Surrogate-model predictions

1. AlN, Ta in interstitial configuration with charge +3, wurtzite: estimated r2SCAN activation energy for migration 1.75 eV
2. zinc-blende ZnS, Cu_i defect as a nearest neighbour of one Hf atom in place of a host Zn atom: ML-HSE06 Fermi-level-dependent binding energy at the conduction band's bottom 0.4 eV
3. wurtzite GaN, first-neighbour pair formed by N at an interstitial site and one Ca atom in place of a host Ga atom: estimated HSE06 fixed-charge binding energy (q = +1) 1.38 eV
4. 4H-SiC, substitutional Mg on the Si site and F at an interstitial site side by side: surrogate HSE06 (remark: shallow levels aren't counted) thermodynamic charge transition level (-1/-3) from the valence band 2.28 eV
5. Si, Ga substituting Si and migrating via a Si vacancy in charge state +1, diamond-cubic: ML-estimated r2SCAN hopping barrier for long-range diffusion 1.66 eV
6. InGaZnO4 (space group P2/m), migration of interstitial Ar, ordered crystalline, charge 0: estimated r2SCAN energy barrier for diffusion (excluding formation) 1.09 eV
7. monoclinic HfO2 (space group P21/c), vacant O site and Te at a site normally held by O side by side: ML-predicted HSE06 (remark: shallow levels aren't counted) -1/-2 level relative to the VBM 5.26 eV
8. α-quartz SiO2, 1NN complex of interstitial O with a single N atom replacing O: estimated HSE06 stabilization energy of the pair in N_O(+1) + O_i(0) → N_O–O_i(+1) 2.53 eV
9. rutile SnO2, F on the O sublattice and W occupying one Sn site on neighbouring sites: ML-estimated HSE06 binding energy (positive if they attract) (F_O(+1) + W_Sn(+1) → F_O–W_Sn(+2)) -0.34 eV
10. C-type Y2O3, Si in place of one Y atom next to substitutional Ti on the Y sublattice: ML-estimated HSE06 reaction energy gain for Si_Y(+1) + Ti_Y(+1) → Si_Y–Ti_Y(+2) 0.5 eV
11. α-Al2O3, one La atom in place of a host Al atom in the first coordination shell of C at an interstitial site: estimated HSE06 (remark: shallow levels aren't counted) ε(+1/0) referenced to the valence band edge 3.94 eV
12. AlAs (space group F-43m), vacancy-mediated Mo diffusion, zinc-blende, on Al's site, paired with a vacancy of Al, charge -2: ML-predicted r2SCAN migration barrier 2.24 eV